These calculated values have been blurred a little, so none is exact.

Question: For molybdenum trioxide/tungsten diselenide bilayer (remark: unreliable, as it has next to no gap), what is the barrier height for electrons going from WSe₂ to MoO₃ in approximate r2SCAN+rVV10 with HSE06 band edges? Answer: -1.15 eV.
The approximate r2SCAN+rVV10 with HSE06 band edges barrier height for electrons going from MoS₂ to SnSe₂ for tin diselenide/molybdenum disulfide bilayer is -1.2 eV.
For hafnium triselenide/platinum diselenide bilayer, the approximate r2SCAN+rVV10 with HSE06 band edges barrier height for electrons going from PtSe₂ to HfSe₃ is -0.6 eV.
Approximate r2SCAN+rVV10 with HSE06 band edges | magnesium thioaluminate/Bi₂Te₂S bilayer | barrier height for electrons going from Bi₂Te₂S to MgAl₂S₄ | about 1.60 eV
Note on MoₓW₁₋ₓSe₂ (x = 0.25)/platinum diselenide bilayer: barrier height for electrons going from PtSe₂ to Mo₀.₂₅W₀.₇₅Se₂ with approximate r2SCAN+rVV10 with HSE06 band edges is about 0.8 eV.
Evaluating the barrier height for electrons going from MoSeS to WTeSe for WTeSe/molybdenum sulfide selenide bilayer with approximate r2SCAN+rVV10 with HSE06 band edges gives 0.47 eV.
Turning to MoTe2 on GaS, the approximate r2SCAN+rVV10 with HSE06 band edges barrier height for electrons going from GaS to MoTe₂ amounts to about 0.07 eV.
Using approximate r2SCAN+rVV10 with HSE06 band edges, we find that the barrier height for electrons going from MoS₂ to MoSTe for MoSTe/molybdenum disulfide bilayer is about 0.22 eV.
